# Predictions of a model fitted to DFT for possibly hypothetical materials (not first-principles results)

crystal, space group, functional, predicted band gap [eV]
IrTeTi, P4/nmm, ML-r²SCAN, 0.0
BiCuPdS3, P212121, ML-r²SCAN, 0.6
Ga3AsH4C24F12, P63mc, ML-GGA-PBEsol, 0.4
OS2Yb2, P21/c, ML-r²SCAN, 0.0
I3N2PSr6, C2/m, ML-r²SCAN+rVV10, 2.1
tin(IV) pyrophosphate (SnP2O7), C2, ML-r²SCAN+U, 4.7
ordered In0.25Al0.75P, P-43m, ML-r²SCANh, 2.5
MnCrNbTe4, Cm, ML-r²SCAN, 0.0
Zr2Si3SbPd3, P2/c, ML-r²SCAN, 0.0
AuCsORuTl7, Cm, ML-r²SCAN, 0.0
CoPa2Pt17Zn2, I-4m2, ML-r²SCAN, 0.0
BiHfPTi, P-3m1, ML-r²SCAN, 0.0